Calculated results with some random noise added

Compound, Symmetry, Case, Functional, Remark, Result
HZO (HfZrO4), #7, "pair made of W incorporated on the Hf sublattice and a Zr vacancy defect (W_{Hf}–Vac_{Zr}), alloy in an ordered configuration", approximate hybrid DFT (HSE06), a level of W_Hf–v_Zr may be missing, (4-/3-) thermodynamic transition level above the valence band edge 4.75 eV
gallium phosphide (GaP), -, pair made of Cd incorporated on the Ga sublattice and Cd incorporated on the Ga sublattice (Cd_{Ga}–Cd_{Ga}), approximate hybrid DFT (HSE06), -, (2-/1-) thermodynamic transition level above the valence band edge 0.05 eV
hexagonal lanthanum oxide, -, pair made of Hf incorporated on the La sublattice and Hf incorporated on the La sublattice (Hf_{La}–Hf_{La}), approximate hybrid DFT (HSE06), -, (0/2+) thermodynamic transition level above the valence band edge 4.66 eV
α-alumina, #167, pair made of Si incorporated on the Al sublattice and an O vacancy defect (Si_{Al}–Vac_{O}), approximate hybrid DFT (HSE06), Si_Al–v_O can rearrange into a lower defect, (1-/1+) thermodynamic transition level above the valence band edge 6.32 eV
4H-SiC, P63mc, B on C's site next to Cl on C's site, approximate hybrid DFT (HSE06), -, (0/1+) thermodynamic transition level above the valence band edge 3.29 eV
zinc-blende CdTe, F-43m, As on Te's site next to P on Te's site, approximate hybrid DFT (HSE06), a lower state of As_Te–P_Te(+1) may be missing, (2-/1+) thermodynamic transition level above the valence band edge 0.61 eV
wurtzite AlN, P63mc, Si on Al's site next to Zn on Al's site, approximate hybrid DFT (HSE06), at or just beyond a band edge in HSE06, (2-/0) thermodynamic transition level above the valence band edge 5.53 eV
MgO, Fm-3m, N on O's site next to a vacancy of Mg, approximate hybrid DFT (HSE06), N_O–v_Mg can rearrange into a lower defect, (2-/1-) thermodynamic transition level above the valence band edge 1.73 eV
monoclinic HfO2, P21/c, In on Hf's site next to La on Hf's site, approximate hybrid DFT (HSE06), the host may rearrange around In_Hf–La_Hf(+1); a lower state of In_Hf–La_Hf(+1) may be missing; the host may rearrange around In_Hf–La_Hf(0), (0/1+) thermodynamic transition level above the valence band edge 0.4 eV
β-gallium oxide, -, pair made of Li incorporated on the Ga sublattice and Si incorporated on the Ga sublattice (Li_{Ga}–Si_{Ga}), approximate hybrid DFT (HSE06), -, (1-/0) thermodynamic transition level above the valence band edge 1.28 eV
low quartz (silica), -, pair made of Sn incorporated on the Si sublattice and interstitial H (Sn_{Si}–H_{i}), approximate hybrid DFT (HSE06), -, (0/1+) thermodynamic transition level above the valence band edge 4.64 eV
wurtzite GaN, P63mc, Be on Ga's site next to interstitial F, approximate hybrid DFT (HSE06), Be_Ga–F_i(+1) can rearrange into a lower defect; Be_Ga–F_i can rearrange into a lower defect, (0/1+) thermodynamic transition level above the valence band edge 0.02 eV
alpha-quartz GeO2, P3121, Y on Ge's site next to interstitial H, approximate hybrid DFT (HSE06), -, (0/1+) thermodynamic transition level above the valence band edge 1.18 eV
hafnon (hafnium silicate), -, pair made of Y incorporated on the Hf sublattice and Y incorporated on the Hf sublattice (Y_{Hf}–Y_{Hf}), approximate hybrid DFT (HSE06), -, (1-/0) thermodynamic transition level above the valence band edge 0.81 eV
rhombohedral lanthanum aluminate, -, pair made of Ca incorporated on the La sublattice and N incorporated on the O sublattice (Ca_{La}–N_{O}), approximate hybrid DFT (HSE06), Ca_La–N_O(+6) may not be converged; Ca_La–N_O(+5) may not be converged, (5+/6+) thermodynamic transition level above the valence band edge -0.25 eV
cubic yttrium oxide, #206, pair made of N incorporated on the O sublattice and Si incorporated on the Y sublattice (N_{O}–Si_{Y}), approximate hybrid DFT (HSE06), -, (0/1+) thermodynamic transition level above the valence band edge 1.97 eV